Machine-learning estimates, not calculations

Within ML-estimated HSE06, a vacancy of O next to interstitial N in monoclinic HfO2 (space group P21/c) is found to have a binding energy (positive if they attract) (v_O(0) + N_i(-3) → v_O–N_i(-3)) of 1.01 eV.
A B substitutional on Si adjacent to a C substitutional on N in beta-silicon nitride was studied in ML-predicted HSE06, where its binding energy (positive if they attract) (Fermi level at the conduction band's bottom) equals -0.94 eV.